Estimated by a model fitted to DFT

With ML-estimated r²SCAN+rVV10, we obtain for VRh3(100) grown on rhombohedral GeTe(11-20) (remark: this method failed a lab check: work of separation) an interfacial work of separation of 2.6 J/m².
With ML-estimated r²SCAN+rVV10, we obtain for Os(0001) grown on InSb(110) (remark: this method failed a lab check: work of separation) an interfacial work of separation of 2 J/m².
With ML-estimated r²SCAN+rVV10, we obtain for bcc W(110) grown on CdCN2(01-12) (remark: this method failed a lab check: work of separation) an interfacial work of separation of 1.7 J/m².
Calculations on TiAl(001) grown on Cu(111) with ML-estimated r²SCAN+rVV10 yield an interfacial work of separation of 4 J/m².
Calculations on P4/mmm CoPt(001) on P42/mnm RuO2(100) with ML-estimated r²SCAN+rVV10 yield an interfacial work of separation of 3.1 J/m².
Calculations on ZrB2(11-20) grown on HfSi(210) with ML-estimated r²SCAN+rVV10 yield an interfacial work of separation of 3.4 J/m².
With ML-estimated r²SCAN+rVV10, we obtain for FeCo(110) grown on KYS2(10-14) (remark: this method failed a lab check: work of separation) an interfacial work of separation of 1.2 J/m².
With ML-estimated r²SCAN+rVV10, we obtain for Pm-3m NiAl(110) on P-62m TaN(10-11) an interfacial work of separation of 2.7 J/m².